Estimates, from a fitted model

Update: BaSn₀.₉₄Zr₀.₀₆Ge₃O₉ ML-estimated band gap energy is 4.05 eV.